ML estimates.

When the orthorhombic copper zinc silicon sulfide (001) surface (No. 62) (from the bulk band edges) is calculated with ML-r2SCAN, the valence band maximum below the vacuum level is 5.0 eV.